# Surrogate-model predictions

La2Co3RuPt4 in P-4m2 by ML-r2SCAN => lowest free-carrier plasma energy 2.07 eV